## orthorhombic TlMoReO₇ (space group Cmc2₁)
ML-r²SCAN+U results
hole mass: 5 m_e

## Ce5Ir3 (space group P4/ncc), neutral Ir vacancy, Ir-rich
ML-r²SCAN results
formation energy: 2.3 eV

## rhombohedral Ti₂₉V₁₄Sn₄Mo₈ (space group R3̄m), (0001) surface plane
ML-r²SCAN results
work function: 3.8 eV

## lanthanum hexaboride on gallium antimonide (110)
ML-r²SCAN with HSE06 band edges results
remark: this method failed a lab check
electron barrier: 0.3 eV